amorphous Al₀.₄₂Si₀.₄₂Sr₀.₁₆O₁.₃₅₃N₀.₁₈₅ was studied in ML-HSE (remark: a learned potential made the glass), where its predicted gap with tail states equals 4.6 eV.
a (001)-oriented BiGeS₂ surface (space group No. 62) (from the bulk band edges) was studied in ML-r2SCAN+rVV10, where its ionization energy equals 5.3 eV.
a (001)-oriented ScCr₂GaB₄O₁₂ surface (space group No. 2) was studied in ML-RPBE, where its adsorption energy of S by RPBE equals 0.8 eV.
Within ML-r²SCAN, ZnGaON (space group No. 29) is found to have a formation energy of -1.1 eV per atom.